# Properties predicted by machine learning (not simulated directly)

- orthorhombic TlCuZn$_2$As$_2$S$_6$ (I222), Va$_{\mathrm{Tl}}$, in the growth that favours it most: ML-r2SCAN with HSE06 band edges (remark: further charges may be stable) formation energy with Fermi level in mid gap -0.05 eV
- Mg2Pt2In (Immm): ML-r2SCAN bulk modulus 107 GPa
- Cu$_3$Al(100) on Pb$_3$O$_4$(110): ML-r2SCAN+rVV10 with HSE06 band edges (remark: this method failed a lab check) electron barrier 0.26 eV
- amorphous As29Sb15In37Te19: ML-r2SCAN+rVV10 (remark: a learned potential made the glass) Young's modulus 37.8 GPa
- amorphous ZrO$_2$ with a Ti$_3$Tc overlayer: ML-r2SCAN (remark: a learned potential made the glass) unrelaxed work of separation 4.18 J/m²
- amorphous Y54Se26La20 oxide: ML-r2SCAN (remark: a learned potential made the glass) formation energy -3.06 eV/atom
- tetragonal Nb$_5$VMn$_4$ (P4/mmm): ML-r2SCAN plasma frequency 4.40 eV
- orthorhombic Tb$_2$Dy$_3$Cl$_5$F$_{10}$ (I222): ML-HSE06 (remark: 4f levels left out) predicted band gap 6.65 eV